compound, space group, method, elastic shear modulus [GPa]
Th5Sc3S8, R-3m, ML-r2SCAN, 44.1
Mg3SiPN5, P-1, ML-r2SCAN+rVV10, 96
Ge8Sb7AsS8, P2_1, ML-r2SCAN+rVV10, 16.2
CaInIO6, P-31c, ML-r2SCAN+rVV10, 49.1